Compound; Space group; Method; Elastic constant C13 [GPa]
Sr2Pd4SnSb3; P-4m2, tetragonal; ML-r²SCAN; 74
CaScRu4; Pmmm, orthorhombic; ML-r²SCAN; 95
Rb4SrAu4; P-4; ML-r²SCAN; 8
CaS2Co4Ga2; C2/m, monoclinic; ML-r²SCAN; 54
CoCu4Al5; P4/mmm, tetragonal; ML-r²SCAN; 124
Hf3ScIn4; P4/mmm; ML-r²SCAN; 71
Tl2U3O8(PuO3)4; P-1; ML-r²SCAN; 37
Tb6HfI10; P-1, triclinic; ML-r²SCAN+rVV10; 11
BaSrGe; P4/nmm, tetragonal; ML-r²SCAN; 16
Ca2Hf6V9Sn3Ge4; P63/mmc, hexagonal; ML-r²SCAN; 49
Ba2AgPO4; P4/mmm; ML-r²SCAN; 41
Al7Cd7In8RhS31; C2/c; ML-r²SCAN+rVV10; 42
C12H12Cl2CuN4O10; P-1; ML-r²SCAN+rVV10; 13
La2Mn3Nb2Au9; P-1, triclinic; ML-r²SCAN; 80
Ca5BiSb4; R-3m, rhombohedral; ML-r²SCAN+rVV10; 23
La2CrGe3; Fmmm, orthorhombic; ML-r²SCAN; 41
Rb6OCl4; R-3c, rhombohedral; ML-r²SCAN+rVV10; 10
Mn2CrTa3(InS4)6; P1, triclinic; ML-r²SCAN+U; 24
Sr7SiSbP5; Pcca, orthorhombic; ML-r²SCAN+rVV10; 26
Y2In3Ag2; P-1; ML-r²SCAN; 46
Sb8Pd9; R-3m, rhombohedral; ML-r²SCAN+rVV10; 89
La6RhIr3; P21/m, monoclinic; ML-r²SCAN; 43
Mg5Sc4Zn19Cu6Pt; R-3m; ML-r²SCAN; 55
CaY2Co4Al2; C2/m, monoclinic; ML-r²SCAN; 54